Estimates, from a fitted model

Columns: ML-estimated electrical resistivity ρ [μΩ cm]; ML-estimated energy of formation [eV/at.]; ML-estimated highest phonon frequency [cm⁻¹]
Fe8Sb (I4/mmm, tetragonal) = 77 0.00 300
EuDy2AgSbAs2 = 170 -1.2 200
HoIr2CB2 = 57 -0.59 1200
LaSiRh = 91 -1.0 350
ZrHfTiReCoC5 = 98 -0.57 790
MnFe2 = 78 -0.02 310
Ca3Pt4Sn13 = 48.2 -0.58 190
Pt5Rh4 = 9.4 0.00 210
Ti2GaSi = 42.5 -0.63 420
SrFeNiSb2 (I4/mmm, tetragonal) = 106 -0.51 240
Co3SiSr = 89 -0.28 360
In3C = 50 0.28 420
Fe2.97Ni0.03Si = 50 -0.22 340
tricopper silicide = 9.0 -0.09 320
La2MnSn4Au4 = 72 -0.58 180
Co3AlB = 51 -0.34 660
scandium monobismuthide = 27.8 -0.9 180
Ho2Mg0.05Cd0.95Ge2 = 66 -0.76 230
Y2FeAl4Ga2 = 64 -0.52 360
Y3NiC = 187 -0.43 410
Zr2Ni5Ge (I4/mcm, tetragonal) = 134 -0.62 290
Ta9Sb3TeAs = 213 -0.28 250
YAsNiO (P4/nmm) = 653 -2.0 490
Ti0.68Mg0.32N (Fm-3m, cubic) = 89 -1.7 600